crystalline MoRu/a-ZrO<sub>2</sub>, with 2 interfacial O atoms per nm² by ML-r2SCAN (remark: a learned potential made the glass; this method failed a lab check) => effective work function 4.29 eV
cubic Lu<sub>2</sub>Pd<sub>3</sub>S<sub>6</sub> (Im-3m) by ML-HSE06 => estimated band gap 1.78 eV
Mg4NiCu (P4/mcc), (210) surface by ML-r2SCAN => surface energy 1.11 J/m²
monoclinic CaNbAl<sub>3</sub>V<sub>3</sub>O<sub>16</sub> (P2<sub>1</sub>) by ML-r2SCAN+U => shear modulus 47.8 GPa
SrZr28In5Pd7Pt22 (Pm) by ML-r2SCAN => phonon-limited resistivity at 300 K 95 μΩ cm
Fm-3m BaS(100) on Cmcm InPO4(001) by ML-r2SCAN+rVV10 with HSE06 band edges => valence offset (film less substrate) 0.96 eV
amorphous Zr<sub>0.72</sub>Y<sub>0.28</sub>O<sub>1.645</sub>N<sub>0.143</sub> by ML-r2SCAN+rVV10 (remark: a learned potential made the glass) => Young's modulus 133 GPa
film of ZnO(11-20) (P6<sub>3</sub>mc) on AgCoO<sub>2</sub>(0001) (P6<sub>3</sub>/mmc) by ML-r2SCAN+rVV10 (remark: this method failed a lab check) => work of separation 1.47 J/m²
orthorhombic La<sub>3</sub>GaSi<sub>3</sub> (Imm2) by ML-r2SCAN => formation energy -0.79 eV per atom
triclinic MgZr<sub>4</sub>V<sub>4</sub>Zn<sub>3</sub> (101) (P1) by ML-r2SCAN => surface energy 1.76 J/m²
V in Ta at 550 K by ML-r2SCAN => free energy of segregation to grain boundaries -0.36 eV
rhombohedral Hg<sub>2</sub>CdSe<sub>2</sub> (R-3m) by ML-r2SCAN => shear modulus 11.5 GPa
orthorhombic B<sub>25</sub>C<sub>6</sub>N<sub>25</sub> (Imm2) by ML-r2SCAN => electron effective mass 0.81 electron masses
Ra2CaC6O6N6 (R-3) by ML-r2SCAN, quasi-harmonic to first order => mean linear thermal expansion at 300 K by r2SCAN 13.5 10⁻⁶/K
double perovskite calcium magnesium tungstate, O vacancy (VO) by ML-r2SCAN with HSE06 band edges (remark: further charges may be stable) => transition level above valence band (+1/0) 4.22 eV
RhTe<sub>2</sub>–1L PdSe<sub>2</sub> interface by ML-r2SCAN+rVV10 with HSE06 band edges (remark: this method failed a lab check) => electron barrier 1.22 eV
orthorhombic dibismuth tetroxide (BiO<sub>2</sub>) (Pnma), migration of the O vacancy, path: the easiest by ML-r2SCAN+U on a learned potential's paths => migration barrier 0.48 eV
tetragonal Cd<sub>2</sub>SnSiP<sub>4</sub> (I-4), Al substituting for Sn (AlSn) by ML-r2SCAN with HSE06 band edges (remark: further charges may be stable) => transition level above valence band (0/-1) 0.03 eV
monoclinic ZrTi<sub>2</sub>SnPt<sub>2</sub>Pb<sub>2</sub>O<sub>12</sub> (P2<sub>1</sub>/c) by ML-r2SCAN => shear modulus 69 GPa
SmHfF7 (P21) by ML-r2SCAN+rVV10, averaged at 300 K => mean hole mass 20.0 mₑ
tetragonal CaPd<sub>2</sub>V<sub>2</sub>N (110) (I4/mmm) by ML-r2SCAN => surface energy 1.60 J/m²
amorphous 57HfO<sub>2</sub>-35SiO<sub>2</sub>-8ZrO<sub>2</sub> (mol%) by ML-r2SCAN+rVV10 (remark: a learned potential made the glass) => Young's modulus 110 GPa
AgTi3Te6 (P-31m), (2-1-12) surface by ML-r2SCAN => work function 4.85 eV
rhombohedral Sc<sub>3</sub>IrO<sub>6</sub> (R-3), H interstitial defect (H<sub>i</sub>) by an ML model of the study of a defect (r2SCAN, against HSE06's band edges) (remark: further charges may be stable) => defect's formation energy in mid-gap, under the growth that favours it 2.03 eV